Rough figures, taken from calculations and perturbed at random

crystal	symmetry	case	method	remark	result
In2O3	Ia-3	magnesium migration by the vacancy mechanism, bixbyite, on In's site, paired with a vacancy of In, charge -4	approximate r2SCAN	The guest and the vacancy have formal charges of one sign, so they may repel, and be kept together only by the definition	migration energy (in all three dimensions) 1.9 eV
ZnTe	F-43m	As migration by the vacancy mechanism, zinc-blende, on Te's site, paired with a vacancy of Te, charge +1	approximate HSE06	-	long-range migration barrier (in all three dimensions) 2.09 eV